1. Pnma SrCO$_3$(001)/Cmcm MgTi$_2$O$_5$(023) heterostructure: ML-r²SCAN+rVV10 with HSE06 band edges valence-band edge of SrCO$_3$ above that of MgTi$_2$O$_5$ 0.26 eV
2. Immm K$_2$PtS$_2$(001)/I4mm BaSrTi$_2$O$_6$(100) [perovskite (110)] heterostructure: ML-r²SCAN+rVV10 with HSE06 band edges valence-band edge of K$_2$PtS$_2$ above that of BaSrTi$_2$O$_6$ 2.74 eV
3. Pna2$_1$ BeSiN$_2$(010)/F$\bar{4}$3m GaSb(110) heterostructure: ML-r²SCAN+rVV10 with HSE06 band edges valence-band edge of BeSiN$_2$ above that of GaSb -2.77 eV
4. Fm-3m K2PtCl6(100) on Cmc21 Zn2PN3(100): ML-r²SCAN+rVV10 with HSE06 band edges valence-band edge of K$_2$PtCl$_6$ above that of Zn$_2$PN$_3$ -1.61 eV
5. P$\bar{3}$m1 ZrS$_2$(0001)/P4$_2$/nmc ZrO$_2$(001) heterostructure: ML-r²SCAN+rVV10 with HSE06 band edges valence-band edge of ZrS$_2$ above that of ZrO$_2$ 1.85 eV
6. R$\bar{3}$m MgCN$_2$(01$\bar{1}$2)/P6$_3$/mmc BN(0001) heterostructure: ML-r²SCAN+rVV10 with HSE06 band edges valence-band edge of MgCN$_2$ above that of BN 0.72 eV
7. Fm$\bar{3}$m LiBr(100)/Pbam Ca$_2$SnO$_4$(010) heterostructure: ML-r²SCAN+rVV10 with HSE06 band edges valence-band edge of LiBr above that of Ca$_2$SnO$_4$ 0.53 eV
8. P$\bar{4}$m2 InGaP$_2$(001) [zincblende (100)]/P4/mmm Ca$_3$BN$_3$(110) heterostructure, coincidence cell 2: ML-r²SCAN+rVV10 with HSE06 band edges valence-band edge of InGaP$_2$ above that of Ca$_3$BN$_3$ -0.09 eV
9. Fm3̄m Rb₂PtCl₆(111)/P6₃mc CdSe(112̄0): ML-r²SCAN+rVV10 with HSE06 band edges valence-band edge of Rb$_2$PtCl$_6$ above that of CdSe -1.72 eV
10. P$\bar{3}$m1 CaO$_2$H$_2$(0001)/P3$_2$21 SiO$_2$(01$\bar{1}$1) heterostructure: ML-r²SCAN+rVV10 with HSE06 band edges valence-band edge of CaO$_2$H$_2$ above that of SiO$_2$ 1.53 eV
11. Pnma BiF3(100) on P42/mnm SnO2(110): ML-r²SCAN+rVV10 with HSE06 band edges valence-band edge of BiF$_3$ above that of SnO$_2$ -0.84 eV
12. Fm$\bar{3}$m MnO(100)/F$\bar{4}$3m NbFeSb(100) heterostructure: ML-r²SCAN+rVV10 with HSE06 band edges valence-band edge of MnO above that of NbFeSb -1.06 eV
13. P4$_2$/nmc ZrO$_2$(100)/R$\bar{3}$m KPrTe$_2$(10$\bar{1}$1) heterostructure: ML-r²SCAN+rVV10 with HSE06 band edges (remark: 4f levels left out) valence-band edge of ZrO$_2$ above that of KPrTe$_2$ -2.85 eV
14. Fm$\bar{3}$m KCl(110)/Fm$\bar{3}$m PbS(100) heterostructure: ML-r²SCAN+rVV10 with HSE06 band edges valence-band edge of KCl above that of PbS -3.38 eV
15. Pm$\bar{3}$m KMgF$_3$(100)/Fm$\bar{3}$m CaF$_2$(110) heterostructure: ML-r²SCAN+rVV10 with HSE06 band edges valence-band edge of KMgF$_3$ above that of CaF$_2$ 0.08 eV
16. P2$_1$3 OsSi(100)/Pmc2$_1$ AlInN$_2$(010) [wurtzite (10-10)] heterostructure: ML-r²SCAN+rVV10 with HSE06 band edges valence-band edge of OsSi above that of AlInN$_2$ 1.79 eV
17. P63/mmc BN(0001) on F-43m GaAs(100), fit 2: ML-r²SCAN+rVV10 with HSE06 band edges valence-band edge of BN above that of GaAs -2.49 eV
18. Fm$\bar{3}$m GeTe(110)/I$\bar{4}$2d CuInSe$_2$(110) heterostructure: ML-r²SCAN+rVV10 with HSE06 band edges valence-band edge of GeTe above that of CuInSe$_2$ 0.77 eV
19. Fm$\bar{3}$m ZrO$_2$(110)/Cmce BaSiN$_2$(010) heterostructure: ML-r²SCAN+rVV10 with HSE06 band edges valence-band edge of ZrO$_2$ above that of BaSiN$_2$ -2.89 eV
20. F$\bar{4}$3m BeTe(110)/Pnma CaZrO$_3$(010) heterostructure: ML-r²SCAN+rVV10 with HSE06 band edges valence-band edge of BeTe above that of CaZrO$_3$ 3.34 eV
21. Pna2$_1$ BeSiN$_2$(010)/R$\bar{3}$ CaSnO$_3$(10$\bar{1}$4) heterostructure: ML-r²SCAN+rVV10 with HSE06 band edges valence-band edge of BeSiN$_2$ above that of CaSnO$_3$ 1.30 eV
22. Pnma CaSc$_2$O$_4$(001)/Pm$\bar{3}$m BaZrO$_3$(100) heterostructure: ML-r²SCAN+rVV10 with HSE06 band edges valence-band edge of CaSc$_2$O$_4$ above that of BaZrO$_3$ 0.05 eV
23. Ia$\bar{3}$ Dy$_2$O$_3$(110)/Fm$\bar{3}$m SnTe(110) heterostructure: ML-r²SCAN+rVV10 with HSE06 band edges (remark: 4f levels left out) valence-band edge of Dy$_2$O$_3$ above that of SnTe -3.39 eV
24. I4/m XeIF$_7$(112)/P2/c ScNbO$_4$(110) heterostructure: ML-r²SCAN+rVV10 with HSE06 band edges valence-band edge of XeIF$_7$ above that of ScNbO$_4$ -1.09 eV